# Predictions of a model fitted to DFT for real and hypothetical materials

Task: estimate the ML-r²SCAN with HSE06 band edges result for a zirconium-site vacancy in Sr4ZrMo3O12 in I4mm, No. 107 (under the most favorable growth conditions for the defect) (remark: further charges may be stable).
Answer: formation energy for E_F in the middle of the band gap 1.25 eV

Q: What does ML-r²SCAN give for a stack with a mixed oxide of calcium (75%) and mercury (25%) between amorphous SiO2 and amorphous HfO2 (remark: a learned potential made the glass; this method failed a lab check; the HfO2 is largely crystalline)?
A: The threshold voltage shift is -1.011 V.

Task: estimate the ML-r²SCAN result for the interface between Ca and AlGaAs2(110).
Answer: areal energy density of the interface -2.70 J/m²

Q: What does ML-r²SCAN+rVV10 give for cubic SiC2N4(100) on tetragonal HfO2(001) (remark: this method failed a lab check)?
A: The interface separation energy is 1.57 J/m².

Q: What does ML-r²SCAN with hybrid band edges give for amorphous Sc0.5Sn0.5O1.5N0.17 in contact with GaN (remark: a learned potential made the glass; this method failed a lab check)?
A: The electron tunneling barrier is -0.06 eV.

Q: What does ML-r²SCAN+rVV10 with HSE06 band edges give for the tetragonal MoSi2(101)/tetragonal Cu2ZnSiTe4(001) interface (remark: this method failed a lab check)?
A: The φ_Bn is 0.42 eV.

Task: estimate the ML-r²SCAN+U result for Zn3Mn5O8 in P-4, No. 81.
Answer: modulus of elasticity in shear 30.2 GPa

Task: estimate the ML-rev-vdW-DF2 result for ordered Hf0.5Zr0.5Ga3 in P4/mmm, No. 123.
Answer: estimated band gap E_g 0.00 eV